## Sb₂MgRhO₆ [P2₁/c, no. 14]
ML-r2SCAN results
formation energy: -1.56 eV per atom

## mercury indium telluride Hg₄In₂Te₇ [C2, no. 5]
ML-HSEsol results
formation energy: -0.30 eV per atom

## Y₃CuGa₃ intermetallic [C2/m, no. 12]
ML-r2SCAN results
formation energy: -0.67 eV per atom

## CoSiF6 [R-3]
ML-r2SCAN+U results
formation energy: -3.07 eV per atom

## Be₂ZnTe₂O [Cc, no. 9]
ML-r2SCAN+rVV10 results
formation energy: -1.09 eV per atom

## Be₉V₆BPd₄W [Pmm2, no. 25]
ML-r2SCAN results
formation energy: -0.32 eV per atom

## YB4 [P4/mbm]
ML-r2SCAN results
formation energy: -0.65 eV per atom

## titanium tungsten carbide Ti₂W₂C₃ [R3̄m, no. 166]
ML-r2SCAN results
formation energy: -0.59 eV per atom

## KCo(SeO₄)₂ [P1̄, no. 2]
ML-r2SCAN+U results
formation energy: -1.07 eV per atom

## ordered Na₁.₅Li₀.₅SeO₄ [P3̄m1, no. 164]
ML-r2SCAN results
formation energy: -1.47 eV per atom

## Zr₆CoIn intermetallic [P4/m, no. 83]
ML-r2SCAN results
formation energy: -0.14 eV per atom

## YPd4Ga6 [P-6m2]
ML-PBEsol results
formation energy: -0.64 eV per atom

## Be4AsNI2 [I-42m]
ML-r2SCAN+rVV10 results
formation energy: -0.53 eV per atom

## Ba3Mg2 [P4/mmm]
ML-r2SCAN results
formation energy: -0.03 eV per atom

## rubidium magnesium phosphate [Pna2₁, no. 33]
ML-r2SCAN results
formation energy: -2.72 eV per atom

## ordered RaHf₀.₇₅Ti₀.₂₅O₃ [P4/mmm, no. 123]
ML-r2SCAN results
formation energy: -3.51 eV per atom

## CoPTeS3 [C2/m]
ML-r2SCAN+rVV10 results
formation energy: -0.23 eV per atom

## Pr7NdCdPb7Se24 [P21/c]
ML-r2SCAN+rVV10 results
formation energy: -1.36 eV per atom

## ordered Ge₀.₅Sn₀.₅GaN₂ [I4̄, no. 82]
ML-r2SCAN results
formation energy: -0.16 eV per atom

## HfMn2 [Pnma]
ML-PBEsol results
formation energy: -0.16 eV per atom

## Cs₄LaSc₃Sb₈S₂₈ [C2, no. 5]
ML-HSEsol results
formation energy: -0.89 eV per atom

## Pb15Zr16MoO48 [P1]
ML-r2SCAN results
formation energy: -2.70 eV per atom

## Mn3SnGe2 [P6/mmm]
ML-r2SCAN results
formation energy: -0.07 eV per atom

## nickel hafnium oxide Ni₂HfO₅ [P1, no. 1]
ML-r2SCAN+U results
formation energy: -1.96 eV per atom